| Formula | Space group | Case | Functional | Remark | Result |
|---|---|---|---|---|---|
| Ga0.67Ge0.33O1.67 glass | - | - | ML-r²SCAN+rVV10 | a learned potential made the glass | ⟨CN_cation⟩ 4.58 |
| YNb3(PO4)6 | R3 | - | ML-r2SCAN | - | constant-volume specific heat capacity at 298 K 0.583 J g⁻¹ K⁻¹ |
| Cr3RbO8 | Cc | - | ML-HSE06 | - | index of refraction 1.89 |
| La4Ag4O4Se3S | Cmm2 | - | ML-r²SCAN shifted to the HSE06 gap | - | index of refraction n for 589 nm light 2.78 |
| Al6Pd3Co | P3m1 | - | ML-r2SCAN | - | Fermi velocity vF (rms) 6.95 ×10⁵ m/s |
| cubic Li2Se(110)/trigonal Se(10-10) interface | - | - | ML-r²SCAN+rVV10 | - | interface dipole potential step ΔV 0.08 eV |
| Mg3Mn9O20 | P1 | - | ML-HSE06 | - | clamped-ion polarisability 41.9 Å³ per formula unit |
| Lu2Sb2C3N4 | P-6m2 | - | ML-r2SCAN | - | net magnetization 0.000 μB per atom |
| Zn4Co3IrBa2 | P-4m2 | - | ML-r2SCAN | - | imaginary part of the interband dielectric function at 1.5 eV 24.1 |
| Ca2Sn5N8 | Cc | - | ML-HSE06 | - | birefringence 0.057 |
| Cs8TmIn3Bi4S16 | Fdd2 | at 300 K | ML-r²SCAN+rVV10 | - | median phonon mean free path for heat conduction 13.6 nm |
| BaCrO4 | I41/a | - | ML-r2SCAN | - | ionic part of the relative permittivity 7.6 |
| MnZrHf7C3N6 | P3m1 | - | ML-r2SCAN | - | mean atomic volume 11.7 A^3/atom |
| ordered Cs0.5Li1.5S | C2/m | - | ML-r2SCAN | - | energy separation between the two highest valence bands 0.044 eV |
| Al3Fe9O2 | P-3m1 | - | ML-r2SCAN | - | characteristic Debye temperature Θ 440 K |
| ZrInCuSe4 | P2 | - | ML-r2SCAN | - | electron–LO-phonon coupling constant αe 0.84 |
| Rh2Ca3Ge4 | Cmcm | - | ML-r2SCAN | - | lowest plasmon frequency 14.9 eV |
| K2NpSmPo4 | P2/m | - | ML-HSE06 | 4f levels left out | estimated direct band gap 1.53 eV |
| PdRhPt2Si2 | P4mm | - | ML-r2SCAN | - | mean atomic volume 14.3 A^3/atom |
| MgHf3Ba5N8 | I4_1/amd | - | ML-r2SCAN | - | single-crystal elastic constant C13 49 GPa |
| TaYO4 | I-4 | at a temperature of 300 K | ML-r2SCAN | - | median phonon scattering time for heat-carrying modes 3.84 ps |
| GaScF6 | R-3 | - | ML-r²SCAN shifted to the HSE06 gap | - | ideal PCE at 0.5 μm absorber thickness (direct transitions only) 0.0 % |
| Ta2Bi4O11 | P-1 | - | ML-r2SCAN | - | phonon free energy at 50 K 54.8 meV atom⁻¹ |
| Sc6PtRh5 | Immm | - | ML-r2SCAN | - | C_abs/V of a small sphere in water (400–700 nm) 24.0 μm²/μm³ |